Be₂Y₂SiO₇ [#4]
functional: ML-DFT-r2SCAN
heat of formation: -3.42 eV/atom

tetragonal Ba₂ZrO₄ (001)/trigonal CaMg₂Sb₂ (0001)
functional: ML-r²SCAN+rVV10 with HSE06 band edges
valence band step from CaMg₂Sb₂ to Ba₂ZrO₄: -3.47 eV

Ir [Fm-3m], dilute Mn solute
functional: ML-DFT-r2SCAN
ΔH_sol (elemental solute reference): -0.92 eV

SnHf [#85]
functional: ML-DFT-HSE06
estimated VBM–CBM gap: 0.00 eV

Pm-3m YMg(110) on Fddd InOF(011)
functional: ML-r²SCAN+rVV10
remark: this method failed a lab check
work of interfacial separation: 3.54 J/m²

Cr2B [I4/m]
functional: ML-r²SCAN, quasi-harmonic to first order
average linear CTE at room temperature (r2SCAN): 6.0 10⁻⁶/K

Ba0.5Pb0.5TiO3/KTa0.75Nb0.25O3 on LaScO3(001)
functional: an ML model of a dielectric-dependent hybrid+SOC
remark: this method failed a lab check
valence band step from KTa₀.₇₅Nb₀.₂₅O₃ to Ba₀.₅Pb₀.₅TiO₃: 0.68 eV

In₀.₆₂₅Ga₀.₃₇₅As₀.₀₆₂₅P₀.₉₃₇₅/AlP heterojunction, strained to In₀.₆₂₅Al₀.₃₇₅P (001)
functional: ML-HSE06+SOC
remark: this method failed a lab check
valence band step from AlP to In₀.₆₂₅Ga₀.₃₇₅As₀.₀₆₂₅P₀.₉₃₇₅: 0.38 eV

YB [I41/amd]
functional: ML-DFT-r2SCAN
mean linear CTE at room temperature: 8.2 10⁻⁶/K

WO₃(1 1 0) surface [#14]
functional: ML-DFT-r2SCAN
γ_surf: 0.63 J/m²

GaAs₁₋ₓSbₓ (x = 0.5)/InₓAl₁₋ₓAs (x = 0.5625) heterojunction, strained to AlAs₀.₅₅Sb₀.₄₅ (001)
functional: ML-HSE06+SOC
remark: this method failed a lab check
conduction band step from GaAs₀.₅Sb₀.₅ to In₀.₅₆₂₅Al₀.₄₃₇₅As: -0.05 eV

Pd₂RbTe₃ [#166]
functional: ML-r²SCAN+rVV10
heat of formation: -0.60 eV/atom